Li9Ca4Y8Co3 in Pmm2
functional: ML-r2SCAN
Young's modulus: 31 GPa

Cu3ZnSi5 in C2/c
functional: ML-r2SCAN
elastic constant (C66): 60 GPa

Ca8Pd2Bi in C2/m
functional: ML-r2SCAN
resistivity times mean free path along best axis: 29 ×10⁻¹⁶ Ω m²

YCoIrGe2 in I-4m2
functional: ML-r2SCAN
reflectance (dip in reflectance): 38 %